Task: estimate the ML-DFT-r2SCAN result for GeO₂F [Cc, #9] (for T = 300 K).
Answer: isotopically pure κph 7.1 W/mK

Task: estimate the ML-DFT-r2SCAN result for W₄Cr₃ [P6/mmm, #191].
Answer: E_f 0.25 eV atom⁻¹

Q: What does ML-DFT-r2SCAN give for amorphous Fe₀.₇₃Co₀.₁₇Hf₀.₁ (remark: a learned potential made the glass)?
A: The formation energy relative to the pure elements is 0.04 eV atom⁻¹.

Task: estimate the ML-DFT-r2SCAN result for MgCoPd₂ [P4/mmm, #123].
Answer: estimated band-gap energy 0.00 eV

Task: estimate the ML-DFT-r2SCAN result for La₁₅HfAl₉Ag₆ [R3m, #160].
Answer: resistivity ρ at 300 K 247 uOhm cm

Q: What does ML-r2SCAN+rVV10 give for single-layer PbI₂ on a Pb(100) electrode?
A: The work per unit area to rigidly separate the interface is 0.22 J/m^2.

Task: estimate the ML-r2SCAN+U result for V_Sb× in Ca₂FeSbO₆ [P2₁/c, #14] (antimony chemical potential at its upper limit).
Answer: formation enthalpy 10.37 eV

Task: estimate the ML-HSE06 + SOC result for the In₀.₇₅Ga₀.₂₅As₀.₈₁₂₅Sb₀.₁₈₇₅/GaSb heterojunction, (001) orientation, at the in-plane lattice constant of InAs (remark: this method failed a lab check).
Answer: ΔEc (GaSb relative to In₀.₇₅Ga₀.₂₅As₀.₈₁₂₅Sb₀.₁₈₇₅) 0.85 eV

Task: estimate the ML-DFT-r2SCAN result for LiMgIrH₆ [P4̄3m, #215].
Answer: E_f -0.46 eV atom⁻¹

Q: What does ML-DFT-r2SCAN give for AgCuCdSiSe₄ [P312, #149]?
A: The high-frequency dielectric constant ε∞ (r2SCAN) is 7.99.

Task: estimate the ML-HSE06 on a learned potential's paths result for diffusion of interstitial manganese in LaMnO₂ [R3̄m, #166] (ion charge: 1, path: the easiest).
Answer: migration barrier 1.01 eV

Task: estimate the ML-HSE06 + SOC result for the AlAs₁₋ₓSbₓ (x = 0.8125)/InₓGa₁₋ₓSb (x = 0.1875) heterojunction, (001) orientation, at the in-plane lattice constant of InP (remark: this method failed a lab check).
Answer: ΔEv (AlAs₀.₁₈₇₅Sb₀.₈₁₂₅ relative to In₀.₁₈₇₅Ga₀.₈₁₂₅Sb) -0.68 eV